Rough figures, taken from calculations and perturbed at random

Task: estimate the approximate HSE06 result for Sn on Ge's site next to interstitial F in diamond-cubic Ge (Fd-3m).
Answer: E_b for neutral pair from neutral constituents (energy cost of separating the pair) 0.4 eV

Q: What does approximate HSE06 give for a Mg–Mg defect pair (Mg_{Al}–Mg_{Al}) in wurtzite aluminium nitride?
A: The E_b for (Mg_{Al}-Mg_{Al}) (q = -2) formed from Mg_{Al} (q = -1) + Mg_{Al} (q = -1) (energy cost of separating the pair) is -0.36 eV.